Crystal & Symmetry & Method & Absorption cross section per unit volume of a small sphere in water from 700 to 1350 nm [μm²/μm³] \\
\hline
Au3Zn9Mg & I4/mmm, No. 139 & ML-r2SCAN & 2.13 \\
Zn10Bi5Sb5Au4 & C2/m, No. 12 & ML-r2SCAN+rVV10 & 3.70 \\
IrNb8 & Fmmm, No. 69 & ML-r2SCAN & 3.14 \\
Zn4Pd2YSr & R-3m, No. 166 & ML-r2SCAN & 4.49 \\
YMgTi2Ba & P4/mmm, No. 123 & ML-r2SCAN & 5.52 \\
RbZrS2 & R-3m & ML-r2SCAN+rVV10 & 25.7 \\
MnHf2 & Cmcm, No. 63 & ML-r2SCAN & 4.26 \\
Ag2Mg7 & C2/m, No. 12 & ML-r2SCAN & 1.98 \\
IrVB3 & Cmcm, No. 63 & ML-r2SCAN & 4.50 \\
ZnInCrY & P-4, No. 81 & ML-r2SCAN & 5.14 \\
Cu2Mg3Y2La2 & C2/m, No. 12 & ML-r2SCAN & 5.09 \\
Au3YCa2 & Cmmm, No. 65 & ML-r2SCAN & 4.71 \\
Y2PtFe3Ge4 & P-4m2 & ML-r2SCAN & 5.84 \\
FeRuPd2Al4 & P4/mmm & ML-r2SCAN & 5.71 \\
Zn4Mg4Ca3 & Immm, No. 71 & ML-r2SCAN & 3.78 \\
Zn6Hf5Y & Immm, No. 71 & ML-r2SCAN & 4.13 \\